Machine-learning estimates, not calculations

[estimated r2SCAN] zinc monosulfide (space group F-43m), migration of the Nb_Zn–V_Zn pair, zinc-blende, +1 charge state: migration barrier = 1.73 eV
[ML-predicted HSE06] zinc monoselenide (space group F-43m), W_i diffusion, zinc-blende, +6 charge state: migration barrier = 2.1 eV
[estimated r2SCAN] beryllium monoxide (space group P6_3mc), Pd_i diffusion, wurtzite, +2 charge state: migration barrier = 1.39 eV
[ML-HSE06] silicon(IV) oxide (space group P3_221), migration of the Te_O–V_O pair, α-quartz, -2 charge state: migration barrier = 4.89 eV
[surrogate r2SCAN] HfO2 (space group Pca21), P migration by the vacancy mechanism, polar orthorhombic, on O's site, paired with a vacancy of O, charge +3: migration barrier = 1.69 eV